compound	space group	method	estimated band gap E_g [eV]
UCl3·7H2O	P-1	ML-HSE06	3.01